SrNb2O6 (strontium metaniobate) (space group C2221, no. 20), (001)-oriented surface, from the bulk band edges | ML-HSE06 | ionization potential 7.49 eV
matlockite-type PmOCl(001) surface, from the bulk band edges | ML-r2SCAN+rVV10 (remark: 4f levels left out) | ionization potential 7.61 eV
ZnAlSc2Mg2F15(110) surface (space group I-4, no. 82), from the bulk band edges | ML-r2SCAN | ionization potential 10.26 eV
FeGe2O5 (space group Cmcm), (100) surface, from the bulk band edges | ML-r2SCAN+U | ionization potential 5.27 eV